Neural-network predictions for known or invented materials (not calculations).

ML-r2SCAN predicts that Nb5Hf [P4/mmm] has a shear sound velocity of 1.79 km/s.